ML estimates for real and hypothetical materials

Q: What does ML-r2SCAN+rVV10 with HSE06 band edges give for an orthorhombic ZnSiN2(010)/orthorhombic InS(100) heterostructure?
A: The valence offset (film less substrate) is -0.45 eV.

Q: What does ML-r2SCAN+rVV10 with HSE06 band edges give for an α-ThSiO4(100)/cubic HfO2(111) heterostructure?
A: The valence offset (film less substrate) is -0.64 eV.

Task: estimate the ML-r2SCAN+rVV10 with HSE06 band edges result for a trigonal Nd2O2S(01-11)/trigonal HfS2(0001) heterostructure (remark: 4f levels left out).
Answer: valence offset (film less substrate) 0.91 eV

Q: What does ML-r2SCAN+rVV10 with HSE06 band edges give for a rhombohedral Bi2Te3(0001)/CaFe2O4-type SrIn2O4(100) heterostructure?
A: The valence offset (film less substrate) is 1.63 eV.